Surrogate-model predictions for real and hypothetical materials (not simulated directly)

CdAl2Se4 in I-42m | ML-r²SCAN and r²SCAN+rVV10 | static ε_r 8.3
fersmite (CaNb2O6) | ML-r2SCAN meta-GGA | static ε_r 18.7
Cs2MnF6 in Fm-3m | ML-r2SCAN meta-GGA | static ε_r 4.99
Na3Y(CO3)3 in C2/c | ML-r2SCAN meta-GGA | static ε_r 7.4
NaGaB2O5 in Ima2 | ML-r2SCAN meta-GGA | static ε_r 6.9
FeScF5 in C2/m | ML-r²SCAN+U, with HSE06's ε∞ | static ε_r 7.6
Cu3Zn2AsO6 in R-3c | ML-r2SCAN meta-GGA | static ε_r 11.3
CsRbSO3·2H2O in Cm | ML-r2SCAN meta-GGA | static ε_r 6.45
ErMoF6 in Fm-3m | ML-r²SCAN+U and HSE06 | static ε_r 4.72
W2Si3O12 in P2_13 | ML-r2SCAN meta-GGA | static ε_r 8.7
YbTb2O4Br in P4/mmm | ML-r²SCAN and PBEsol+U | static ε_r 16.3
TlHgInTe4 in I-4 | ML-r²SCAN and r²SCAN+rVV10 | static ε_r 18.7
Al2In6GaSb9 in Cmcm | ML-r²SCAN and r²SCAN+rVV10 | static ε_r 15.9
CsMgI3 in Pm-3m | ML-r²SCAN and r²SCAN+rVV10 | static ε_r 10.1
Ba4Mg2Bi3C9O15V9 in P1 | ML-HSE06 hybrid DFT | static ε_r 20.3
InSnO3 in P-31m | ML-r2SCAN meta-GGA | static ε_r 9.1
VO(PO4) in C2 | ML-r2SCAN meta-GGA | static ε_r 12.7
LuAlO3 in P6_3/mmc | ML-r2SCAN meta-GGA | static ε_r 16.1
Tl3VSe4 in I-43m | ML-HSEsol | static ε_r 21.6
CsYSe4 in P4/nbm | ML-r2SCAN meta-GGA | static ε_r 10.7
Al2Te2S in Cc | ML-r²SCAN+rVV10 | static ε_r 8.9
Cs3Mo2Br9 in P6_3/mmc | ML-r²SCAN+U+rVV10 and HSE06 | static ε_r 5.62
FeOF in C2/m | ML-r²SCAN+U and HSE06 | static ε_r 11.1
TlEuPS3 in P2_1/c | ML-r²SCAN+rVV10 and HSE06 | static ε_r 13.1
Te4O7 in P-1 | ML-HSE06 hybrid DFT | static ε_r 24.9
CsLuPb2O6 in R-3 | ML-PBE0 | static ε_r 11.1
Zr2GaMoHO9 in P-1 | ML-r2SCAN meta-GGA | static ε_r 15.8
(O2)Mn2F9 in C2/c | ML-r²SCAN+U and HSE06 | static ε_r 5.63
C26H46O4 in P-1 | ML-r2SCAN meta-GGA | static ε_r 3.62
AsSe2 in C2 | ML-r²SCAN and r²SCAN+rVV10 | static ε_r 12.8
ScHgHCl6 in P2_12_12 | ML-r²SCAN and r²SCAN+rVV10 | static ε_r 8.0
W7MoS16 in P-6m2 | ML-r²SCAN and r²SCAN+rVV10 | static ε_r 10.4